Properties predicted by machine learning (not calculations):

[ML-rev-vdW-DF2] Ta5S2 (space group I4/mmm): E_f = -0.54 eV atom⁻¹
[ML-r2SCAN] Au3AgGa4 (space group Pmmm): E_f = -0.07 eV atom⁻¹